Estimated by a model fitted to DFT

| Formula | Space group | Case | Functional | Result |
|---|---|---|---|---|
| β-Ga2O3 | C2/m | complex formed by a vanadium interstitial defect and a Ni interstitial defect | ML-predicted HSE06 | binding energy (positive if bound) for (Ni_i–vanadium_i)^•••• from Ni_i^•• + vanadium_i^•• -1.16 eV |
| wurtzite AlN | P63mc | Al_N-Li_Al complex | ML-predicted HSE06 | binding energy (Fermi level at the valence band's top) 5.86 eV |
| monoclinic HfO2 | P21/c | substitutional boron on the hafnium sublattice paired with nitrogen on the oxygen site | ML-estimated HSE06 | complex binding energy, B_Hf(-2) + N_O(-1) → B_Hf–N_O(-3) -0.26 eV |
| ZB GaAs | - | N on the As site paired with a Na_i interstitial | surrogate HSE06 | binding energy (positive if they attract) (N_As(0) + Na_i(+1) → N_As–Na_i(+1)) -0.13 eV |
| α-Al2O3 | - | 1NN complex of one P atom in place of a host Al atom with Fe on the Al sublattice | ML-HSE06 | pair binding energy (Fe_Al(0) + P_Al(+2) → Fe_Al–P_Al(+2)) 0.15 eV |
| 4H-SiC | - | Sr on the Si sublattice with Al occupying one C site as its nearest neighbour | estimated HSE06 | binding energy of the pair in charge state -2 0.58 eV |
| anatase (TiO2) | - | nearest-neighbor pair of Mg on the Ti site and Hf at a Ti site | ML-estimated HSE06 | binding energy with pair and constituents neutral 0.06 eV |
| α-quartz SiO2 | - | interstitial Li next to interstitial Li | surrogate HSE06 | pair binding energy for a Fermi level at the valence band's top -1.17 eV |
| HfZrO4 | Pc | Al_Zr-Co_i pair, an ordered alloy | surrogate HSE06 | energy lowering upon pairing, Al_Zr(-1) + Co_i(+3) → Al_Zr–Co_i(+2) 1.53 eV |
| cuprite Cu2O | - | substitutional F on the O site adjacent to a single Na atom replacing Cu | ML-predicted HSE06 | binding energy of the pair in charge state 0 0.47 eV |
| zinc-blende AlAs | - | La-on-Al substitution paired with Ba at a site normally held by Al at nearest-neighbour distance | estimated HSE06 | equilibrium binding energy at the valence band's top 0.21 eV |
| bixbyite Sc2O3 | - | Na at an interstitial site next to substitutional Hf on the Sc site | estimated HSE06 | binding energy (positive if they attract) (Fermi level at mid-gap) -0.19 eV |